{"formula": "NaAuSe₄O₁₄", "sg": "P1", "xc": "ML-DFT (r2SCAN)", "bulk modulus [GPa]": 20}
{"formula": "Y₁₂Sc₁₂TiAl₁₂", "sg": "Im3̄m", "xc": "ML-DFT (r2SCAN)", "bulk modulus [GPa]": 62}
{"formula": "Ca₃MnTe₂Se₂", "sg": "P1", "xc": "ML-r²SCAN+rVV10", "bulk modulus [GPa]": 42}
{"formula": "La₉Al₄Zn₂Si₇", "sg": "P4₂/nmc", "xc": "ML-DFT (r2SCAN)", "bulk modulus [GPa]": 69}
{"formula": "FrCrF4", "sg": "P-62m", "xc": "ML-r²SCAN+U", "bulk modulus [GPa]": 40}
{"formula": "Ca₂MgAg₂", "sg": "P4/mbm", "xc": "ML-DFT (r2SCAN)", "bulk modulus [GPa]": 40}
{"formula": "Ca3Y8Mn3Fe3Ge7", "sg": "Amm2", "xc": "ML-DFT (r2SCAN)", "bulk modulus [GPa]": 67}
{"formula": "Zr₃Ti₁₈Mo₂SN₁₅", "sg": "R3", "xc": "ML-DFT (r2SCAN)", "bulk modulus [GPa]": 239}